Properties predicted by machine learning for possibly hypothetical materials:

With ML-r²SCAN, we obtain for V4MnSi5 [#123] an E_coh of 4.94 eV atom⁻¹.
With ML-r²SCAN+rVV10, we obtain for MgAlPO [#119] an E_coh of 4.73 eV atom⁻¹.
Calculations on Y3Mn3Pd2Ag [P-62m] with ML-r²SCAN yield an E_coh of 4.10 eV atom⁻¹.
With ML-r²SCAN, we obtain for CaTi2CN2 [#164] an E_coh of 6.19 eV atom⁻¹.
With ML-r²SCAN, we obtain for NSnAs [#146] an E_coh of 3.63 eV atom⁻¹.
With ML-r²SCAN, we obtain for K3Nb2O6F [#139] an E_coh of 5.56 eV atom⁻¹.
With ML-r²SCAN+rVV10, we obtain for Na2Sr3ThBi4Sb4 [#194] an E_coh of 3.36 eV atom⁻¹.
With ML-r²SCAN+rVV10, we obtain for Sr11Sb4O5 [#9] an E_coh of 4.48 eV atom⁻¹.
With ML-r²SCAN, we obtain for MgCrRu2 [#225] an E_coh of 4.40 eV atom⁻¹.
With ML-r²SCAN, we obtain for SiTe3 [#25] an E_coh of 2.78 eV atom⁻¹.
With ML-r²SCAN, we obtain for Y6NiSn2 [#189] an E_coh of 4.57 eV atom⁻¹.
Calculations on Y5Cu2Bi5O17 [#169] with ML-r²SCAN yield an E_coh of 5.33 eV atom⁻¹.
Calculations on Na2NpO2Br4 [C2/m] with ML-r²SCAN+rVV10 yield an E_coh of 4.04 eV atom⁻¹.
With ML-r²SCAN, we obtain for VCrSn4 [#65] an E_coh of 3.46 eV atom⁻¹.
With ML-r²SCAN, we obtain for CrFeAsP [#12] an E_coh of 3.91 eV atom⁻¹.
Calculations on Zr3Co8Au [#99] with ML-r²SCAN yield an E_coh of 5.09 eV atom⁻¹.